Surrogate-model predictions

monoclinic HfO2, As on O's site next to Zr on Hf's site | estimated HSE06 | binding energy associated with As_O(-1) + Zr_Hf(0) → As_O–Zr_Hf(-1) 0.09 eV